Surrogate-model predictions

formula & functional & remark & work of separation [J/m²] \\
\hline
Pm-3m TiIr3(111) on Pm-3m VTc(111) & surrogate r2SCAN+rVV10 & - & 4.86 \\
Fm$\bar{3}$m platinum(111) on Im$\bar{3}$m chromium(111) & surrogate r2SCAN+rVV10 & - & 5.33 \\
Cmce Ga(001) on I41/a SrZnF4(001) & surrogate r2SCAN+rVV10 & this method failed a lab check: work of separation & 0.4 \\
P4$_{2}$/mnm ruthenium dioxide (110) on Fd$\bar{3}$m HfMo$_{2}$(111) & surrogate r2SCAN+rVV10 & - & 5.14 \\
tungsten trioxide (010)–gallium(010) interface & surrogate r2SCAN+rVV10 & this method failed a lab check: a work of adhesion's change between two substrates & 0.73 \\
P3$_{1}$21 IrGe$_{4}$(0001) on Fm$\bar{3}$m sodium iodide (100) & surrogate r2SCAN+rVV10 & this method failed a lab check: work of separation & 0.31 \\
P4/mmm Sr$_{2}$Nb$_{5}$O$_{9}$(001) on Fm$\bar{3}$m lead telluride (100) & surrogate r2SCAN+rVV10 & this method failed a lab check: work of separation & 0.77 \\
Fm$\bar{3}$m barium oxide (100) on C2/m indium germanate (110) & surrogate r2SCAN+rVV10 & - & 1.19 \\
Pnma BiCuS$_{2}$(001) on Pnma LaAsTe(001) & surrogate r2SCAN+rVV10 & - & 0.67 \\
P42/mnm IrO2(100) on I4/mcm Nb5Ge3(110) & surrogate r2SCAN+rVV10 & - & 4.69 \\
Pm-3m YbIn(100) on C2/c Bi2Ti4O11(100) & surrogate r2SCAN+rVV10 & this method failed a lab check: work of separation & 2.25 \\
Pm$\bar{3}$n tungsten(111) on I4/mmm TaNi$_{2}$(110) & surrogate r2SCAN+rVV10 & - & 5.23 \\